Neural-network predictions for materials that may not exist.

formula, space group, system, method, remark, result
Ho2Si18Pb3Cl3O43, "C2/m, monoclinic", -, ML-HSE06 hybrid DFT, 4f levels left out, estimated band-gap energy 0.84 eV
MgGeAs2 (100) on top of cubic CdS (100), -, -, ML-r²SCAN+rVV10 with HSE06 band edges, -, valence band discontinuity ΔEv (positive if higher in MgGeAs2) 1.13 eV
GaSiAsSe, "P-3m1, trigonal", "(0001) facet, from the bulk band edges", ML-HSE06 hybrid DFT, -, ionization energy 5.23 eV
FrAlN4H8, "P4/n, tetragonal", -, ML-HSE06 hybrid DFT, -, estimated band-gap energy 4.59 eV
Cu2ThP2, "P-3m1, trigonal", at 300 K, ML-r2SCAN meta-GGA, -, phonon thermal conductivity of the isotopically pure crystal 7.0 W/m·K
"InPO4 (011) with a SrMg2N2 (0001) overlayer, lattice match 2", -, -, ML-r²SCAN+rVV10, this method failed a lab check, work of separation W_sep 1.59 J/m^2
InNi4Si, "Pmc21, orthorhombic", -, ML-r2SCAN meta-GGA, -, estimated band-gap energy 0.00 eV
V6NbLaBa4O22, "P1, triclinic", -, ML-HSE06 hybrid DFT, -, estimated band-gap energy 1.80 eV
"a-SiO2–La2O3–BaO (77.8 mol% SiO2, 8.1 mol% La2O3, 14.1 mol% BaO)", -, -, ML-r²SCAN+rVV10, a learned potential made the glass, density ρ 3.51 g/cm^3
amorphous Ag15Te85, -, -, ML-r²SCAN+rVV10, a learned potential made the glass, tensile modulus 26.2 GPa
"SiO2/HfO2 (amorphous, oxide dipole layer with W/Sn = 75/25)", -, -, ML-r2SCAN meta-GGA, a learned potential made the glass; this method failed a lab check; the HfO2 is largely crystalline, change in threshold voltage -0.245 V
Y3Sb5Te3Se9, "P21/m, monoclinic", (001) facet, ML-r²SCAN+rVV10, -, ionization energy 5.62 eV